Machine-learning estimates, not calculations

ML-r2SCAN+rVV10 run on Al(111) on V2C(111) (ζ-Fe2N structure) (remark: this method has passed no lab check, and failed one on pairs that react) finished: ideal work of separation = 3.25 J/m2